Estimates, from a fitted model

For each compound: ML-estimated atomic volume [Å³/atom]; ML-estimated melting temperature T_m [kelvins]; ML-estimated Young's modulus E [GPa]
K1 N5 O4 Se3: 16.38, 513, 26.5
Mn2 Si1 V1: 11.84, 1772, 274
Nb1 P4 Si3: 17.49, 1390, 144
KAlTe3: 35.0, 861, 22.5
Bi1 Li3 O8 P2: 11.64, 1158, 93
Cr1 Ge1 Ni1: 12.80, 1302, 152
Sb6Co3S10I: 22.6, 936, 46.5
InCu5: 13.28, 1182, 117
Mg1 Pt6 Zr1: 15.47, 2082, 252
YbCe2Mo: 28.5, 988, 45.1
C6 Cr1 N6 Na1 Rb2: 18.96, 701, 25.6
Rb3CoI5: 43.4, 735, 13.5
H12 N4 Na1 Rb1 Se3: 13.50, 468, 19.2
Ta1 Te3: 27.2, 1378, 55
CoTeP: 16.92, 1359, 224
K$_{0.3}$Pd$_{0.7}$Se$_{2}$ (P-3m1): 24.6, 896, 33.3
Ba4 Cl2 Si3: 31.4, 1290, 49.1
Ag0.9Li0.1SmV4O12: 14.07, 1221, 76
Rb2Hg3W3O10: 17.60, 948, 49.9
Ag2 Ga5 Na3 S10: 22.3, 1062, 43.5
CsAgSe2: 32.4, 826, 19.9
CsBaPO4: 17.70, 1511, 53
Eu1 Hg1 In1: 27.2, 1060, 61
Ca1 H3 Hf1 O4 P1: 11.71, 1185, 85